Estimates for ideal, clean interfaces

{"compound": "P63/mmc Pt2B(0001) on Ibam SiS2(100)", "method": "ML-predicted r2SCAN+rVV10", "remark": "this method failed a lab check: work of separation", "work per unit area to separate the interface into two free surfaces [J m-2]": 0.8}
{"compound": "orthorhombic BaZnF4(110) on top of rhombohedral RbSmO2(10-14)", "method": "ML-predicted r2SCAN+rVV10", "work per unit area to separate the interface into two free surfaces [J m-2]": 0.9}
{"compound": "rhombohedral Ni3Se2(10-11) on top of tetragonal MoO2(100)", "method": "ML-predicted r2SCAN+rVV10", "work per unit area to separate the interface into two free surfaces [J m-2]": 0.5}
{"compound": "cubic Laves phase HfMo2(110) on top of tetragonal Si3Ge(112) [diamond structure (110)]", "method": "ML-predicted r2SCAN+rVV10", "remark": "this method failed a lab check: work of separation", "work per unit area to separate the interface into two free surfaces [J m-2]": 4.4}
{"compound": "cubic YIr2(110) on top of face-centered cubic Pt(100)", "method": "ML-predicted r2SCAN+rVV10", "work per unit area to separate the interface into two free surfaces [J m-2]": 4.5}
{"compound": "Pt3Sn(111) on Si-ended Ti3SiC2(0001) (312 MAX structure)", "method": "ML-predicted r2SCAN+rVV10", "remark": "this method has passed no lab check, and failed one on pairs that react", "reversible work per unit area to separate the interface into two free surfaces [J m-2]": 3.7}
{"compound": "I41/amd TaBO4(110) on Cmcm KCuO2(010)", "method": "ML-predicted r2SCAN+rVV10", "work per unit area to separate the interface into two free surfaces [J m-2]": 0.3}
{"compound": "film of Ca(001) on Ti2N(111)", "method": "ML-predicted r2SCAN+rVV10", "remark": "this method has passed no lab check, and failed one on pairs that react", "reversible work per unit area to separate the interface into two free surfaces [J m-2]": 1.6}